Approximate values: calculated results with some random noise added.

As for C on O's site next to interstitial K in α-quartz SiO2 (P3221), the acceptor level (-/0) below Ec with approximate hybrid DFT (HSE06) comes out at 3.24 eV.
At the approximate hybrid DFT (HSE06) level, the binding energy for neutral pair from neutral constituents (> 0 is attractive) for a pair made of a Mn atom occupying a Ga lattice site and a C atom occupying a N lattice site in gallium(III) nitride is about 1.5 eV.
The approximate r²SCAN+rVV10 ideal work of separation (W_sep) for a R-3m KTbS2(10-14)/Fd-3m ZnGa2O4(100) stack is 1.16 J/m².
For a pair made of a F interstitial and a substitutional Se atom in elemental silicon, the binding energy for neutral pair from neutral constituents (> 0 is attractive) at the approximate hybrid DFT (HSE06) level of theory is about 0.83 eV.
Result for the AlP0.0625As0.9375–Al0.5625In0.4375P heterointerface (substrate: AlAs0.9375P0.0625(001)), approximate HSE06 + SOC level, band offset VBM(first layer) − VBM(second layer): about 0.05 eV.
Applied to the W0.75Mo0.25Se2/PtSTe vdW heterojunction, approximate r²SCAN+rVV10 with HSE06 band edges gives the band offset CBM(top layer) − CBM(bottom layer) as -0.10 eV.
For a system consisting of largely disordered AgSr deposited on amorphous HfO2, with 4.5 interfacial O atoms per nm² (remark: a learned potential made the glass), the approximate DFT (r2SCAN) rigid work of separation is about 2.76 J/m².
